# Surrogate-model predictions for possibly hypothetical materials

crystal, functional, remark, E [GPa]
amorphous Si0.93B0.07O0.863N0.735, ML-r²SCAN+rVV10, a learned potential made the glass, 145
amorphous Co81B15P4, ML-DFT-r2SCAN, a learned potential made the glass; the modulus is about 15% above a fully relaxed glass's, 169
amorphous 75.7SiO2-16.2TiO2-8.1P2O5 (mol%), ML-r²SCAN+rVV10, a learned potential made the glass, 61
amorphous 54TiO2-25SrO-14ZrO2-7HfO2 (mol%), ML-r²SCAN+rVV10, a learned potential made the glass, 99
amorphous N46Si54 (ρ = 2.759 g/cm³), ML-r²SCAN+rVV10, a learned potential made the glass, 206
amorphous 83.7TiO2-8.7In2O3-7.6SnO2 (mol%), ML-r²SCAN+rVV10, a learned potential made the glass, 122
amorphous 54La2O3-46P2O5 (mol%), ML-r²SCAN+rVV10, a learned potential made the glass, 64
amorphous Si0.76B0.16La0.08O0.901N0.653, ML-r²SCAN+rVV10, a learned potential made the glass, 115